Rough figures, taken from calculations and perturbed at random.

The table lists the approximate HSE06 complex binding energy for neutral defects (energy released on pairing) for the gallium-gallium pair (Ga_{Mg}–Ga_{Mg}) in MgO as about 0.8 eV.
Estimated complex binding energy for neutral defects (energy released on pairing) for an oxygen divacancy (V_{O}–V_{O}) in anatase TiO₂ (No. 141) (approximate HSE06): about -0.66 eV.
We report the approximate HSE06 complex binding energy for neutral defects (energy released on pairing) for Ca on Al's site next to Si on Al's site in alpha-Al2O3 (R-3c) as about 6.87 eV.
Approximate HSE06 | the phosphorus-vacancy pair (P_{Si}–V_{Si}) in quartz (SiO₂) (No. 154) | complex binding energy for neutral defects (energy released on pairing) | about 4.72 eV
In this work, the complex binding energy for neutral defects (energy released on pairing) for Fe on Ga's site next to Hf on Ga's site in beta-Ga2O3 (C2/m) at the approximate HSE06 level is 0.7 eV.
The approximate HSE06 data give the complex binding energy for neutral defects (energy released on pairing) for the phosphorus-vacancy pair (P_{Ge}–V_{Ge}) in hexagonal GeO₂ (remark: the host may rearrange around P_Ge–v_Ge(0); P_Ge–v_Ge can rearrange into a lower defect; v_Ge can rearrange into a lower defect) as about 4.1 eV.
When the boron-sulfur pair (B_{C}–S_{C}) in diamond (C) is treated with approximate HSE06, the complex binding energy for neutral defects (energy released on pairing) is 5.5 eV.
According to approximate HSE06, the complex binding energy for neutral defects (energy released on pairing) for the indium-silicon pair (In_{Ga}–Si_{Ga}) in GaAs equals 0.1 eV.
